Surrogate-model predictions

crystal & space group & system & theory & remark & E(−/+) - E$_{VBM}$ [eV] \\
\hline
polar orthorhombic hafnia & Pca2$_1$ & defect pair of a Ti-on-Hf substitution and the Be interstitial & ML-predicted HSE06 & shallow levels aren't counted & 4.63 \\